Approximate values from a learned model (not first-principles results)

With ML-r2SCAN, we obtain for a neutral Ca vacancy in Ca6Ge2O (space group Fm-3m) (Ca-rich) a defect formation enthalpy ΔH<sub>f</sub> of 0.7 eV. Calculations on a neutral Sn vacancy in YbHgSn (space group P63mc) (Sn-rich) with ML-r2SCAN yield a defect formation enthalpy ΔH<sub>f</sub> of 1.2 eV. With ML-r2SCAN, we obtain for a neutral Dy vacancy in DyRuB4 (space group Pbam) (Dy-rich) a defect formation enthalpy ΔH<sub>f</sub> of 5.1 eV. With ML-r2SCAN, we obtain for a neutral Mg vacancy in MgTi3N4 (space group Cmmm) (Mg-rich) a defect formation enthalpy ΔH<sub>f</sub> of 2.3 eV. With ML-r2SCAN, we obtain for v<sub>Ni</sub><sup>×</sup> in IrCoNi<sub>3</sub> (space group Cmcm) (Ni-rich conditions) a defect formation enthalpy ΔH<sub>f</sub> of 1.5 eV. With ML-r2SCAN, we obtain for a neutral O vacancy in Ca3MoO6 (space group R-3) (O-rich) a defect formation enthalpy ΔH<sub>f</sub> of 5.2 eV. With ML-r2SCAN, we obtain for v<sub>Zr</sub><sup>×</sup> in Ba<sub>3</sub>Zr<sub>3</sub>O<sub>6</sub>(BO<sub>3</sub>)<sub>2</sub> (space group P-62m) (Zr-rich conditions) a defect formation enthalpy ΔH<sub>f</sub> of 15.4 eV. Calculations on v<sub>Y</sub><sup>×</sup> in Y<sub>2</sub>O<sub>3</sub> (space group Ia-3) (Y-rich conditions) with ML-r2SCAN yield a defect formation enthalpy ΔH<sub>f</sub> of 14.1 eV. With ML-r2SCAN, we obtain for v<sub>Cu</sub><sup>×</sup> in Cu<sub>3</sub>SbTe<sub>4</sub> (space group I-42m) (Cu-rich conditions) a defect formation enthalpy ΔH<sub>f</sub> of 0.3 eV. With ML-r2SCAN, we obtain for v<sub>Ti</sub><sup>×</sup> in Ti<sub>2</sub>Rh (space group I4/mmm) (Ti-rich conditions) a defect formation enthalpy ΔH<sub>f</sub> of 2.9 eV. With ML-r2SCAN, we obtain for a neutral Al vacancy in Al2HfN3 (space group P-3m1) (Al-rich) a defect formation enthalpy ΔH<sub>f</sub> of -0.1 eV. Calculations on v<sub>Rb</sub><sup>×</sup> in Rb<sub>4</sub>NiBr<sub>6</sub> (space group R-3c) (Rb-rich conditions) with ML-r²SCAN+rVV10 yield a defect formation enthalpy ΔH<sub>f</sub> of 4.6 eV. Calculations on a neutral N vacancy in PmGe9N11 (space group P63/m) (N-rich) with ML-r2SCAN yield a defect formation enthalpy ΔH<sub>f</sub> of 2.0 eV. Calculations on v<sub>Y</sub><sup>×</sup> in Ba<sub>2</sub>Y<sub>2</sub>CuPtO<sub>8</sub> (space group Pnma) (Y-rich conditions) with ML-r²SCAN+rVV10 yield a defect formation enthalpy ΔH<sub>f</sub> of 11.5 eV. With ML-r2SCAN, we obtain for v<sub>Ir</sub><sup>×</sup> in LiCa<sub>2</sub>Ir<sub>2</sub> (space group Immm) (Ir-rich conditions) a defect formation enthalpy ΔH<sub>f</sub> of 1.5 eV. Calculations on a neutral S vacancy in PtGeS (space group Pca21) (S-rich) with ML-r²SCAN+rVV10 yield a defect formation enthalpy ΔH<sub>f</sub> of 3.4 eV. Calculations on v<sub>O</sub><sup>×</sup> in YIr<sub>2</sub>O<sub>6</sub> (space group P-31m) (O-rich conditions) with ML-r2SCAN yield a defect formation enthalpy ΔH<sub>f</sub> of 3.4 eV. Calculations on v<sub>O</sub><sup>×</sup> in C<sub>14</sub>H<sub>12</sub>O<sub>4</sub> (space group P-1) (O-rich conditions) with ML-HSE06 yield a defect formation enthalpy ΔH<sub>f</sub> of 2.7 eV. With ML-r2SCAN, we obtain for v<sub>Sn</sub><sup>×</sup> in Ti<sub>3</sub>Rh<sub>4</sub>Sn<sub>4</sub> (space group Cm) (Sn-rich conditions) a defect formation enthalpy ΔH<sub>f</sub> of 3.4 eV. Calculations on v<sub>Ge</sub><sup>×</sup> in ordered Sn<sub>0.5</sub>Ge<sub>0.5</sub> (space group P6<sub>3</sub>mc) (Ge-rich conditions) with ML-r²SCAN+rVV10 yield a defect formation enthalpy ΔH<sub>f</sub> of 2.0 eV. With ML-r²SCAN+rVV10, we obtain for a neutral Te vacancy in Y5ZnTe5 (space group C2/m) (Te-rich) a defect formation enthalpy ΔH<sub>f</sub> of 4.2 eV. With ML-r2SCAN, we obtain for v<sub>Os</sub><sup>×</sup> in Cr<sub>2</sub>(OsO<sub>3</sub>)<sub>3</sub> (space group P-3c1) (Os-rich conditions) a defect formation enthalpy ΔH<sub>f</sub> of 1.9 eV. With ML-r²SCAN+rVV10, we obtain for v<sub>Se</sub><sup>×</sup> in Ra<sub>2</sub>SrSe<sub>3</sub> (space group P-3m1) (Se-rich conditions) a defect formation enthalpy ΔH<sub>f</sub> of 5.0 eV. Calculations on v<sub>N</sub><sup>×</sup> in Tc<sub>5</sub>Th<sub>3</sub>N<sub>8</sub> (space group R-3m) (N-rich conditions) with ML-r2SCAN yield a defect formation enthalpy ΔH<sub>f</sub> of 1.0 eV. Calculations on a neutral W vacancy in SrW2 (space group P6/mmm) (W-rich) with ML-r2SCAN yield a defect formation enthalpy ΔH<sub>f</sub> of 1.8 eV. With ML-r²SCAN+rVV10, we obtain for v<sub>S</sub><sup>×</sup> in YbHfS<sub>3</sub> (space group R-3) (S-rich conditions) a defect formation enthalpy ΔH<sub>f</sub> of 4.9 eV. With ML-r2SCAN, we obtain for v<sub>B</sub><sup>×</sup> in Sc<sub>3</sub>Te<sub>20</sub>B<sub>6</sub> (space group Fm-3m) (B-rich conditions) a defect formation enthalpy ΔH<sub>f</sub> of 1.0 eV. Calculations on v<sub>O</sub><sup>×</sup> in Ba<sub>7</sub>Ga(BO<sub>3</sub>)<sub>6</sub> (space group R-3) (O-rich conditions) with ML-r2SCAN yield a defect formation enthalpy ΔH<sub>f</sub> of 0.0 eV. With ML-r²SCAN+rVV10, we obtain for v<sub>O</sub><sup>×</sup> in LaZnPO (space group P4/nmm) (O-rich conditions) a defect formation enthalpy ΔH<sub>f</sub> of 6.3 eV. Calculations on v<sub>Ni</sub><sup>×</sup> in Ni<sub>2</sub>ZrZn (space group Cmce) (Ni-rich conditions) with ML-r2SCAN yield a defect formation enthalpy ΔH<sub>f</sub> of 1.4 eV. With ML-r2SCAN, we obtain for v<sub>Cu</sub><sup>×</sup> in Y<sub>12</sub>Cu<sub>5</sub>Sn (space group Immm) (Cu-rich conditions) a defect formation enthalpy ΔH<sub>f</sub> of 0.9 eV. Calculations on v<sub>N</sub><sup>×</sup> in FeCN<sub>2</sub> (space group P3m1) (N-rich conditions) with ML-r2SCAN yield a defect formation enthalpy ΔH<sub>f</sub> of 1.7 eV.